Values estimated by a neural network for known or invented materials (not calculations):

With ML-r²SCAN with HSE06 band edges, we obtain for ZrCr2 deposited on CdSe(0001) (remark: this method failed a lab check) an electron barrier of -0.48 eV.
With ML-r²SCAN with HSE06 band edges, we obtain for ScIr2 deposited on Si(111), with interfacial Ge (remark: this method failed a lab check) an electron barrier of 0.55 eV.
Calculations on VNi2Ga deposited on GaAs(110) with ML-r²SCAN with HSE06 band edges (remark: this method failed a lab check) yield an electron barrier of 0.47 eV.
With ML-r²SCAN with HSE06 band edges, we obtain for CuSe2 deposited on CdSe(0001) (remark: this method failed a lab check) an electron barrier of 0.31 eV.
Calculations on Pt3In deposited on InGaAs2(001) with ML-r²SCAN with HSE06 band edges (remark: this method failed a lab check) yield an electron barrier of 0.06 eV.
With ML-r²SCAN with HSE06 band edges, we obtain for AuCu3 deposited on Si(100), with interfacial Mo (remark: this method failed a lab check) an electron barrier of 0.54 eV.
Calculations on LaGa2 deposited on c-BN(001) with ML-r²SCAN with HSE06 band edges (remark: this method failed a lab check) yield an electron barrier of 3.28 eV.
Calculations on Hf2Ga3 deposited on CdTe(110) with ML-r²SCAN with HSE06 band edges (remark: this method failed a lab check) yield an electron barrier of 0.09 eV.
With ML-r²SCAN with HSE06 band edges, we obtain for YSb on c-BN(001) (remark: this method failed a lab check) an electron barrier of 3.61 eV.
With ML-r²SCAN with HSE06 band edges, we obtain for Fe deposited on β-Ga2O3(100) (remark: this method failed a lab check) an electron barrier of 0.34 eV.
With ML-r²SCAN with HSE06 band edges, we obtain for TaB deposited on BeTe(001) (remark: this method failed a lab check) an electron barrier of 1.98 eV.
Calculations on Pd3Sn deposited on Ge(110) with ML-r²SCAN with HSE06 band edges (remark: this method failed a lab check) yield an electron barrier of 0.58 eV.
With ML-r²SCAN with HSE06 band edges, we obtain for Dy deposited on c-BN(110) (remark: this method failed a lab check; 4f levels left out) an electron barrier of 2.99 eV.
With ML-r²SCAN with HSE06 band edges, we obtain for RhSn2 deposited on 4H-SiC(0001) (remark: this method failed a lab check) an electron barrier of 1.46 eV.
Calculations on Hf2Cu deposited on 4H-SiC(0001) with ML-r²SCAN with HSE06 band edges (remark: this method failed a lab check) yield an electron barrier of 1.18 eV.
Calculations on Pd3Pb deposited on AlGaN2(000-1) with ML-r²SCAN with HSE06 band edges (remark: this method failed a lab check) yield an electron barrier of 2.91 eV.